Machine-learning estimates, not calculations

| Formula | Space group | System | Method | Remark | Result |
|---|---|---|---|---|---|
| m-HfO2 | - | complex of cadmium in place of one hafnium atom and titanium in place of one hafnium atom | ML-HSE06 | shallow levels aren't counted | 0/-1 level relative to the VBM 1.12 eV |
| NiSi | Pnma | Hf_Si bound to a nearest-neighbour Si vacancy, orthorhombic | ML-estimated r2SCAN | - | migration barrier 1.86 eV |
| 4H-SiC | - | interstitial Hf atoms [+2] | ML-r2SCAN | - | migration energy 2.34 eV |
| wurtzite AlN | - | Te-on-N substitution next to an interstitial O atom | ML-predicted HSE06 | - | binding energy at E_F = the valence band's top 1.07 eV |
| cubic BN | - | interstitial Cl next to interstitial Cu | estimated HSE06 | - | association energy for Cl_i(+1) + Cu_i(+1) → Cl_i–Cu_i(+2) -0.06 eV |
| zinc-blende GaAs | F-43m | N on As's site next to interstitial Mn | ML-HSE06 | - | binding energy when E_F lies at the valence band's top 0.18 eV |
| silicon | - | B_Si-N_i pair | estimated HSE06 | - | association energy for B_Si(-1) + N_i(+1) → B_Si–N_i(0) 1.24 eV |
| Al2O3 | R-3c | migration of interstitial Mn, corundum, charge +2 | ML-estimated HSE06 | - | long-range migration barrier 3.49 eV |
| zinc-blende CdTe | - | nearest-neighbour pair of interstitial Cl and W on the Cd sublattice | ML-predicted HSE06 | shallow levels aren't counted | transition level above valence band (+1/0) 0.97 eV |
| ZrO2 | - | Cr atom at an interstitial site in charge state +6, monoclinic | surrogate r2SCAN | - | kinetic barrier to long-range diffusion 2.15 eV |
| hexagonal La2O3 | P-3m1 | Hf on La's site next to interstitial vanadium (V, which isn't a vacancy) | ML-predicted HSE06 | shallow levels aren't counted | transition level above valence band (+4/+3) 2.76 eV |
| Cu2O | - | Al(i) [+3], cuprite | ML-predicted HSE06 | - | migration barrier 0.79 eV |
| monoclinic Ga2O3 | - | Ti substituting for Ga next to Ti on the Ga sublattice | ML-HSE06 | shallow levels aren't counted | position of the +2/+1 level above the VBM 3.11 eV |
| wurtzite GaN | - | nearest-neighbor pair of an extra, interstitial N atom and a Ga_i interstitial | surrogate HSE06 | shallow levels aren't counted | +2/0 ionization level above the VBM 2.44 eV |
| bixbyite In2O3 | - | V_In-Mn_i complex | surrogate HSE06 | shallow levels aren't counted | (+2/+1) level measured from the valence band maximum 1.33 eV |
| α-quartz SiO2 | - | C interstitial paired with the O monovacancy at nearest-neighbour distance | ML-HSE06 | - | neutral binding energy 2.25 eV |
| InGaZnO4 | - | Fe_i^0, ordered crystalline | surrogate r2SCAN | - | migration barrier 0.59 eV |
| diamond-cubic Ge | Fd-3m | B on Ge's site next to Pt on Ge's site | surrogate HSE06 | - | complex binding energy with E_F at the conduction band's bottom -0.37 eV |
| AlAs | - | vacancy-assisted O on As sites (with V_As) carrying total charge +2, zinc-blende | ML-predicted r2SCAN | - | kinetic barrier to long-range diffusion 2.57 eV |
| wurtzite BeO | - | vacancy of Be next to interstitial Cu | estimated HSE06 | - | energy lowering upon pairing, v_Be(-2) + Cu_i(+1) → v_Be–Cu_i(-1) 3.16 eV |
| ZB InP | - | first-neighbour pair formed by one Cl atom in an interstitial position and substitutional Ga on the P site | ML-HSE06 | - | binding energy of the complex formed via Ga_P(-1) + Cl_i(0) → Ga_P–Cl_i(-1) 1.1 eV |
| TiO2 | - | W_int [+3], rutile | ML-estimated HSE06 | - | hopping barrier for long-range diffusion 1.89 eV |
| litharge-type SnO | - | Nb on Sn's site next to interstitial Co | estimated HSE06 | - | defect-pair binding energy for Nb_Sn(+1) + Co_i(+2) → Nb_Sn–Co_i(+3) -0.43 eV |
| 2H-MoS2 | P63/mmc | Sn substituting for Mo paired with a Sr atom occupying a Mo site | ML-estimated HSE06 | shallow levels aren't counted | transition level for 0/-1 relative to the VBM 0.22 eV |
| 2H-WSe2 | - | substitutional Be on the W site adjacent to F occupying one Se site | ML-predicted HSE06 | shallow levels aren't counted | depth of the -1/-2 level below the CBM 0.61 eV |
| rutile SnO2 | - | C_O substitution next to Nb replacing a Sn atom | ML-predicted HSE06 | shallow levels aren't counted | ε(+7/+5) measured down from the conduction band edge 1.94 eV |
| HfZrO4 | Pc | Fe on Zr's site next to Na on Zr's site, an ordered alloy | ML-estimated HSE06 | - | binding energy (positive if they attract) (Fermi level at the conduction band's bottom) -1.12 eV |
| rutile GeO2 | - | Y_Ge substitutional defect in the first coordination shell of one C atom in place of a host O atom | ML-estimated HSE06 | - | binding energy for all-neutral constituents 1.92 eV |
| diamond | - | C-site Ga with an adjacent C vacancy in the -1 charge state | ML-estimated HSE06 | - | long-range migration barrier 9.06 eV |
| hafnon, HfSiO4 | - | Nb_Hf-C_i complex | estimated HSE06 | shallow levels aren't counted | charge transition level (+3/+2) below the conduction band minimum 4.85 eV |